# ML estimates for known or invented materials (not calculations)

When tetragonal Ga2 Hf1 Ir1 Sb1 (P4/nmm, No. 129) is calculated with ML-r²SCAN, the ω$_p$ is 3.89 eV.